Surrogate-model predictions

With ML-predicted HSE06, we obtain for C on N's site next to interstitial Fe in wurtzite GaN a fixed-charge binding energy (q = +1) of 1.94 eV.

With surrogate HSE06, we obtain for a nearest-neighbor pair of indium in place of one hafnium atom and arsenic substituting for oxygen in monoclinic HfO2 (P21/c) a binding energy at E_F = the conduction band's bottom of 0.17 eV.